Output of a DFT surrogate for real and hypothetical materials.

According to ML-r2SCAN+rVV10, amorphous Bi45Nb39Si16 oxide (remark: a learned potential made the glass) has a density of 6.07 g/cm³.

At the ML-r2SCAN+rVV10 level, two-layer Cr2S3 (remark: this method failed a lab check) shows a work of separation of 0.346 J/m².

At the ML-DFT-r2SCAN level, NiBi2O4 [P42/mbc] (remark: without LO-TO splitting) shows a top optical phonon of 648 cm-1.

At the ML-r2SCAN+rVV10 with HSE06 band edges level, the CuNbO3(110) [C2/m]/BAs(110) [F-43m] interface shows a valence offset (film less substrate) of -1.31 eV.

At the ML-DFT-r2SCAN level, Fe3Ni2Bi5 [I-43m] shows a phonon-limited resistivity at 300 K of 65 μΩ cm.

According to ML-DFT-r2SCAN, the (023) surface plane of Y3Au2Ag3 [Cmcm] has an adsorption energy of OH by r2SCAN of -2.35 eV.

At the ML-DFT-PBEsol level, Pd5CdAs [P4/mmm] shows a shear modulus of 56 GPa.

According to ML-r2SCAN+rVV10, S37Se32Si19Sb12 glass (remark: a learned potential made the glass) has a formation energy of -0.38 eV/atom.